To the reader: each result here is what a machine-learned model estimates the named functional would give, not a calculation or measurement. Some random noise has been added.

In ML-HSE06, the pairwise binding energy associated with the first-neighbour pair formed by Sb substituting for Ge and the Ta_Ge substitutional defect in SiGe, ordered as zinc blende (the real alloy is random) (remark: all defects neutral) is 0.4 eV.
Using ML-HSE06, we find that the defect-defect binding energy for Be occupying one Ge site and B on the Ge sublattice in adjacent positions in the SiGe, ordered as zinc blende (the real alloy is random) lattice (remark: all defects neutral) is 0.0 eV.
The ML-HSE06 functional places the binding energy (separated minus paired, all defects neutral) for one vanadium atom in an interstitial position in the first coordination shell of Ge substituting for Cd in CdTe (F-43m) at about 1.82 eV.
Method: ML-r2SCAN; property: separation energy per unit area (after relaxation, impurity kept on the side that minimizes the energy); structure: the Ir(001)/rock salt-type TiN(001) stack with an amount of H equivalent to 1 ML between the layers (remark: not checked against measurements); value: 0.7 J/m².
Question: For B at a site normally held by Ga next to the Cr_i defect in zinc-blende GaAs, what is the pair dissociation energy (energy needed to split the neutral pair into isolated neutral defects) in ML-HSE06? Answer: 0.69 eV.
ML-r2SCAN predicts the interface segregation energy (lowest-energy interface site minus semiconductor bulk site) for one Fe atom in an interstitial position sitting between the VNi2Ga film and the SiGe(110) surface (remark: an idealized interface) to be -1.5 eV.
We report the ML-r2SCAN segregation energy for the Al-on-Si substitution at the interface of Si(001) with an overlayer of BaSi (relaxed from COD 2311051) (remark: an idealized interface) as -0.9 eV.
For the first-neighbour pair formed by C on the P sublattice and Zr occupying one Ga site in GaP (F-43m) (remark: all defects neutral), the binding energy at the ML-HSE06 level of theory is 2.5 eV.
For interstitial Fe sitting between the Ba film and the Si(001) surface (remark: an idealized interface), the best-site segregation energy (interface minus semiconductor interior) expected from ML-r2SCAN is about -1.18 eV.
Within ML-r2SCAN+rVV10, the film-substrate work of separation (including relaxation, with the impurity remaining on the surface where it is more stable) for Cd(0001) bonded to YF3(010) (β-YF3 structure) with H at a coverage of 0.55 ML in between (remark: this method failed a lab check: a work of adhesion's change between two substrates) comes to 0.3 J/m².
Note that the ML-r2SCAN work of separation (relaxed, with the impurity staying on whichever surface gives the lower energy) for the interface between Nb(110) and SrO-ended cubic perovskite-type SrTiO3(001) containing C at 1/4 monolayer coverage (remark: not checked against measurements) is 1.0 J/m².
What does ML-HSE06 give for the neutral-state binding energy of Cl at a site normally held by C as a nearest neighbour of the Al_i defect in 4H-SiC? -0.7 eV.
Result for a pair of adjacent defects in SiGe comprising Ag substituting for Si and an extra S atom between lattice sites, ML-HSE06 level, pair binding energy (energy of the isolated neutral defects minus that of the neutral pair): 0.9 eV.
Within the ML-HSE06 approximation, the binding energy (separated minus paired, all defects neutral) for one La atom in place of a host Zn atom next to Sr substituting for Zn in ZnSe (F-43m) takes the value 0.83 eV.
ML-r2SCAN+rVV10 predicts the work of separation for PtCoO2(11-20) (delafossite structure) coated with Tl(0001), with F at a coverage of 1.25 ML at the boundary (remark: this method has passed no lab check, and failed one on pairs that react) to be 1.2 J/m2.
In ML-r2SCAN, the interfacial dopant segregation energy associated with the Ag_i defect at the buried interface of Re-covered Si(110) (remark: an idealized interface) is about -1.6 eV.
